Rough figures, taken from calculations and perturbed at random.

The approximate HSE06 + SOC prediction for the ΔE_v (first layer relative to the second layer) of InSb/In0.8125Al0.1875Sb on InSb(001) is 0.0 eV.
Estimated ΔE_v (first layer relative to the second layer) for the BiScO3–KNbO3 heterointerface on KNbO3(001) (approximate dielectric-dependent hybrid + SOC): about 0.70 eV.
Approximate dielectric-dependent hybrid + SOC predicts the ΔE_v (first layer relative to the second layer) for the AgNbO3–LaGaO3 heterointerface on AgNbO3(001) to be about 0.95 eV.
Approximate HSE06 + SOC predicts the ΔE_v (first layer relative to the second layer) for AlAs/In0.125Al0.875As0.9375Sb0.0625 on GaAs(001) to be about -0.29 eV.
The ΔE_v (first layer relative to the second layer) obtained with approximate dielectric-dependent hybrid + SOC for the La0.5Bi0.5InO3–LaIn0.5Lu0.5O3 heterointerface on LaIn0.5Lu0.5O3(001) is 0.38 eV.
In approximate HSE06 + SOC, the ΔE_v (first layer relative to the second layer) associated with GaAs/AlAs on Al0.5Ga0.5As(001) is about 0.54 eV.
For the AlSb–In0.125Al0.875Sb heterointerface on GaSb(001), we find the approximate HSE06 + SOC ΔE_v (first layer relative to the second layer) to be -0.2 eV.
Question: For SrSnO3/LaSc0.75Lu0.25O3 on SrSnO3(001), what is the ΔE_v (first layer relative to the second layer) in approximate dielectric-dependent hybrid + SOC? Answer: -0.85 eV.
As for the Al0.0625Ga0.9375Sb–In0.25Al0.75As0.3125Sb0.6875 heterointerface on GaSb(001), the ΔE_v (first layer relative to the second layer) with approximate HSE06 + SOC comes out at 0.39 eV.
Approximate HSE06 + SOC puts the ΔE_v (first layer relative to the second layer) for AlAs/InP on AlP0.625Sb0.375(110) at -0.15 eV.
Applied to the AlAs0.875P0.125–In0.3125Al0.625Ga0.0625As heterointerface on In0.6875Al0.3125P(110), approximate HSE06 + SOC gives the ΔE_v (first layer relative to the second layer) as about -0.18 eV.
Within approximate HSE06 + SOC, the ΔE_v (first layer relative to the second layer) for the AlAs–GaAs0.25P0.75 heterointerface on GaAs(001) comes to about -0.41 eV.
Based on approximate HSE06 + SOC, the ΔE_v (first layer relative to the second layer) for the InP–In0.5625Ga0.4375As0.8125P0.1875 heterointerface on InP(001) is estimated at about -0.42 eV.
With the approximate HSE06 + SOC functional, the ΔE_v (first layer relative to the second layer) for the Al0.1875Ga0.8125N–Al0.375Ga0.625N heterointerface on AlN(0001) (remark: this method failed a lab check: barrier for holes) works out to about 0.15 eV.
